Formula & Space group & System & Theory & Remark & Result \\
\hline
trigonal Ta$_3$SbPd$_2$O$_{12}$ & P$\bar{3}$1m & (10$\bar{1}$2) face & ML-r²SCAN & - & ionization energy 6.24 eV \\
monoclinic RbGaSn$_7$P$_2$ & Pm & - & ML-r²SCAN & - & isotope-pure κ$_{ph}$ at T = 300 K, averaged over directions (BTE, r2SCAN) 1.91 W/(m·K) \\
F-43m ZnS(110) on P-3m1 HfS2(0001) & - & - & ML-r²SCAN+rVV10 with HSE06 band edges & - & hole barrier from ZnS into HfS$_2$ 0.19 eV \\
monoclinic InSbO$_3$ & C2 & - & ML-HSE & - & estimated band-gap energy 3.40 eV \\
tetragonal LiHg$_2$GaS$_4$ & I$\bar{4}$2m & point defect V$_{S}^{×}$, S-rich limit & ML-r²SCAN+rVV10 & - & energy of formation 1.85 eV \\
Zn(N3)2 & P21/c & C on N's site & an ML model of the study of a defect (r²SCAN+rVV10, against HSE06's band edges) & further charges may be stable & E$_{form}$ (mid-gap Fermi level, growth conditions favoring the defect) 1.01 eV \\
cubic Mn & P4$_1$32 & Ni at infinite dilution & ML-r²SCAN & - & impurity solution energy relative to its pure element -0.43 eV \\
rhombohedral Cs$_8$BaCaCl$_6$F$_6$ & R$\bar{3}$c & - & ML-r²SCAN and r²SCAN+rVV10 & - & static dielectric constant ε$_0$ 6.6 \\
Si3Al on amorphous ZrO2 & - & - & ML-r²SCAN & a learned potential made the glass & unrelaxed W$_{ad}$ 2.31 J/m^2 \\
Mg2PtO4 & Imma & - & ML-r²SCAN & without LO-TO splitting & ω$_{max}$(Γ) 657 cm⁻¹ \\
monoclinic YSc$_3$Se$_6$ & P2$_1$/m & point defect H$_{i}$ & ML-HSE & further charges may be stable & (+1/0) thermodynamic transition level above the valence band edge 1.12 eV \\
hexagonal GaSCl & P$\bar{6}$m2 & (11$\bar{2}$1) face & ML-r²SCAN+D4 & - & ionization energy 7.00 eV \\
monoclinic LaTm$_7$O$_{12}$ & C2/c & point defect La$_{i}$ & ML-HSE & further charges may be stable; 4f levels left out & (0/−1) thermodynamic transition level above the valence band edge 5.28 eV \\
triclinic Ge$_3$Zr$_5$O$_{15}$ & P1 & - & ML-r²SCAN & - & bulk elastic modulus 153 GPa \\
Bi2S3 & R-3m & Bi migration by the vacancy mechanism, charge: 3, path: the easiest & ML-r²SCAN+rVV10 on a learned potential's paths & - & activation barrier for hopping 1.22 eV \\
orthorhombic NiFeSiO$_4$ & Pnma & - & ML-r²SCAN+U+rVV10 & - & G 63 GPa \\
trigonal In$_2$Ag$_4$Sn$_2$Sb$_3$Te$_8$ & P$\bar{3}$1m & - & ML-r²SCAN+rVV10 & - & E$_f$ -0.15 eV atom⁻¹ \\
rhombohedral Rh$_2$ZrCo$_6$Ni$_3$ & R3m & - & ML-r²SCAN & - & plasma frequency ω$_p$ 3.45 eV \\
amorphous C97Al3 at 3.318 g/cm³ & - & - & ML-r²SCAN+rVV10 & a learned potential made the glass & formation energy per atom (E$_{form}$) 0.57 eV atom⁻¹ \\
orthorhombic Si$_5$B$_{11}$C$_5$As$_{11}$ & Pmm2 & - & ML-r²SCAN+rVV10 & - & G 136 GPa \\
tetragonal Th$_2$Ni$_{12}$SbP$_4$ & I4/mmm & point defect V$_{Th}^{×}$, Th-rich limit & ML-r²SCAN & - & energy of formation 4.02 eV \\
orthorhombic Y$_2$Zn$_3$Ge & Pmm2 & - & ML-r²SCAN & - & bulk elastic modulus 81 GPa \\
P21/m NbSe3(001) on Pbam Ca2SnO4(010) & - & - & ML-r²SCAN+rVV10 with HSE06 band edges & this method failed a lab check & n-SBH 1.49 eV \\
amorphous Mo62Te38 oxynitride with 18% N & - & - & ML-r²SCAN+rVV10 & a learned potential made the glass & modulus of elasticity 58 GPa \\
rhombohedral CdGaAsS & R3m & point defect Li$_{Cd}$ & ML-DD-RSH-CAM & further charges may be stable & (0/−1) thermodynamic transition level above the valence band edge 0.10 eV \\
amorphous Ta$_{48}$Si$_{25}$As$_{27}$ (at.%) & - & - & ML-r²SCAN+rVV10 & a learned potential made the glass & formation energy per atom (E$_{form}$) -0.28 eV atom⁻¹ \\
NbCr2 on Ge(110) & - & - & ML-r²SCAN & - & interface energy 0.65 J/m^2 \\
Al$_{0.6875}$Ga$_{0.3125}$As$_{0.6875}$P$_{0.3125}$–MgSe heterointerface, coherently strained to (001)-oriented Hg$_{0.375}$Mg$_{0.625}$S & - & - & ML-HSE06 + spin-orbit coupling & this method failed a lab check & hole barrier from Al$_{0.6875}$Ga$_{0.3125}$As$_{0.6875}$P$_{0.3125}$ into MgSe 1.54 eV \\
NiAl(110) on LaGaO3(120) (orthorhombic perovskite structure) & - & - & ML-r²SCAN+rVV10 & this method failed a lab check & interfacial cleavage energy 1.34 J/m^2 \\
tetragonal ZrS$_2$Co$_3$ & P4/mmm & (110) face & ML-r²SCAN & - & E$_{ad}$ of H using r²SCAN -0.52 eV \\
amorphous (SnO$_2$)$_{0.67}$(ZnO)$_{0.299}$(Ga$_2$O$_3$)$_{0.031}$ & - & - & ML-r²SCAN+rVV10 & a learned potential made the glass & modulus of elasticity 121 GPa \\
amorphous Co$_{45}$W$_{28}$Fe$_{10}$P$_{17}$ (at.%) & - & - & ML-r²SCAN & a learned potential made the glass & formation energy per atom (E$_{form}$) 0.02 eV atom⁻¹ \\